Estimated by a model fitted to DFT

formula, method, ideal work of separation [J/m²]
YGa2(11-20)/Nb2Se3(10-1), estimated r²SCAN+rVV10, 0.85
VTc(100)/In(001), estimated r²SCAN+rVV10, 3.42
NiSi(001)/TaS3(10-2), estimated r²SCAN+rVV10, 1.18
Cu(111)/PrCd(100), estimated r²SCAN+rVV10, 2.5